The (100) surface of Cu2MgSiSe2S2 [C2] was studied in ML-r2SCAN+rVV10, where its ionization energy equals 5.1 eV.
Within ML-r2SCAN, a neutral Te vacancy defect in NiSnTe [#129] (Te-rich) is found to have a formation energy of 2.0 eV.
a Ti5Si3 contact to BP (110) was studied in ML-r2SCAN, where its interface energy equals 1.2 J/m².
a TiSe contact to AlGaN2 (0001) was studied in ML-r2SCAN with HSE06 band edges (remark: this method failed a lab check), where its electron barrier equals 0.7 eV.